Machine-learning estimates, not calculations

formula & method & work of separation [J/m²] \\
\hline
I4/mmm MoSi2(101) on Cmcm Zr3AlN(001) & estimated r2SCAN+rVV10 & 3.3 \\
NaYS$_{2}$(10$\bar{1}$4) deposited on monoclinic ZrO$_{2}$(111) & estimated r2SCAN+rVV10 & 0.8 \\